Formula & Space group & System & Functional & Remark & Result \\
\hline
Pd2Si(10-10) on a Cu(111) substrate, coincidence cell 2 & - & - & ML-r²SCAN+rVV10 & this method failed a lab check & work of separation 3.12 J/m² \\
YZn(100) on a SiO2(001) [P4_32_12] substrate & - & - & ML-r²SCAN+rVV10 & this method failed a lab check & work of separation 3.06 J/m² \\
CdTi3Ta2Ir6 & C2/m & - & ML-GGA-PBEsol & - & energy of formation -0.64 eV per atom \\
K3WO(SH)S3 & Pmn21 & - & ML-HSE06 hybrid DFT & - & electronic permittivity 3.28 \\
In(101)/GeSb2Te4(0001) interface & - & - & ML-r²SCAN+rVV10 with HSE06 band edges & this method failed a lab check & electron barrier -0.16 eV \\
SrZn10Ag2 & Fmmm & - & ML-r2SCAN meta-GGA & - & plasma frequency 5.77 eV \\
Nb2Cu3 & Immm & Nb and Cu on each other's sites, charge: 0 & ML-r2SCAN meta-GGA & - & energy to exchange two nearby atoms 1.46 eV \\
In4Se3(010) grown on RuP2(101) & - & - & ML-r²SCAN+rVV10 with HSE06 band edges & - & valence offset (film less substrate) 0.15 eV \\
VGaGe(001) surface & Fdd2 & - & an ML model of the study of adsorption in HSE06 (starting from r²SCAN's structures) & - & adsorption energy of H by HSE06 -0.26 eV \\
ordered In0.25Al0.75N & I-42m & point defect H_i & an ML model of the study of a defect (r²SCAN, against HSE06's band edges) & further charges may be stable & defect's formation energy in mid-gap, under the growth that favours it 1.36 eV \\
LaZn4 on Si(111) & - & - & ML-r²SCAN with HSE06 band edges & this method failed a lab check & electron barrier 0.41 eV \\
Pd5Sb2 & C2/m & - & ML-r2SCAN meta-GGA & - & predicted band gap 0.00 eV \\
Sc2NiSn2 & P4/mbm & - & ML-r2SCAN meta-GGA & - & energy of formation -0.51 eV per atom \\
Hf3TlO & Cmcm & - & ML-GGA-PBEsol & - & resistivity at 300 K 50 μΩ cm \\
KCl(SeO4)2 & C2/m & - & ML-r²SCAN+U & - & predicted band gap 3.33 eV \\
HfCuGe(010) surface & Pnma & - & ML-GGA-PBEsol & - & work function 4.50 eV \\
Rb4CaCl6 & R-3c & - & ML-r²SCAN+rVV10 & - & predicted band gap 5.65 eV \\
TiSi(110)/MgB4(100) interface & - & - & ML-r²SCAN+rVV10 with HSE06 band edges & this method failed a lab check & electron barrier 0.97 eV \\
Ca5MgTe6 & C2/m & substitutional vanadium impurity at the Mg site & ML-HSE06 hybrid DFT & further charges may be stable & transition level above valence band (+1/0) 0.20 eV \\
amorphous S47Al45Ta8 oxynitride with 27% N & - & - & ML-r2SCAN meta-GGA & a learned potential made the glass & predicted gap with tail states 2.90 eV \\
LaPt2GeBi & P4/nmm & - & ML-r2SCAN meta-GGA & - & plasma frequency 4.14 eV \\
amorphous Sn–Al–O (27.9 at.% Sn, 6.5 at.% Al and 65.6 at.% O) & - & - & ML-r²SCAN+rVV10 & a learned potential made the glass & Young's modulus 137 GPa \\
film of largely disordered WTl on HfO2 & - & - & ML-r2SCAN meta-GGA & a learned potential made the glass & unrelaxed work of separation 0.84 J/m² \\
MoO3(001) surface & Pbcn & - & ML-r2SCAN meta-GGA & - & ionization potential 8.34 eV \\
Fe2VO5 & P2_1/c & vacancy-mediated Fe self-diffusion, ion charge: 2, path: the easiest & ML-r²SCAN on a learned potential's paths & - & migration barrier 1.18 eV \\
NaCaIrH6 & F-43m & - & ML-r2SCAN meta-GGA & - & mean electron mass 0.58 electron masses \\
amorphous GeSe (atomic ratio Ge:Se = 13:87) & - & - & an ML model of a learned potential & - & density 4.01 g/cm³ \\
SrP8N14 & Cmcm & - & ML-HSE06+D3 & - & energy of formation -0.63 eV per atom \\
Rb2MnI4F2 & I4/mmm & - & ML-r²SCAN+U+rVV10 & - & energy of formation -1.59 eV per atom \\
CaY3NiAu6 & P6/mmm & - & ML-r2SCAN meta-GGA & - & shear modulus 26.0 GPa \\
amorphous Mg–In–O (28.8 at.% Mg, 16.9 at.% In and 54.2 at.% O) & - & - & ML-r²SCAN+rVV10 & a learned potential made the glass & formation energy -2.36 eV/atom \\
Zr(10-11)/Na2PtO2(010) interface & - & - & ML-r²SCAN+rVV10 with HSE06 band edges & this method failed a lab check & electron barrier 1.17 eV \\